# Approximate values from a learned model for possibly hypothetical materials (not simulated directly)

Compound & Symmetry & Theory & Remark & Maximum zone-center phonon frequency (no LO-TO splitting) [cm⁻¹] \\
\hline
CaLaMnFeO$_{6}$ & Pc & ML-r2SCAN+U & without LO-TO splitting & 694 \\
Ba$_{2}$NBr & R-3m & ML-r²SCAN & without LO-TO splitting & 339 \\